Calculated results with some random noise added

A Ta-for-Hf substitution (TaHf) in ordered Hf₀.₅Zr₀.₅O₂ (Pc) (compositionally ordered alloy) was studied in approximate HSE (remark: some electrons of Ta_Hf(-3) may be the host's own; some electrons of Ta_Hf(-4) may be the host's own), where its (-4/-3) level relative to the valence band maximum equals 5.68 eV. Ta interstitial migration in SiC (F-43m) (3C, net charge +4, unpaired electrons: 1) was studied in approximate r²SCAN, where its ΔEm for 3D migration equals 2.39 eV. Within approximate HSE, the Ca-N pair (CaAl–NO) in alpha-Al₂O₃ is found to have a (-1/0) level relative to the valence band maximum of 2.46 eV. The Ca vacancy (VCa) in fluorite CaF₂ was studied in approximate HSE (remark: the host may rearrange around v_Ca(0)), where its (-1/0) level relative to the valence band maximum equals 1.69 eV.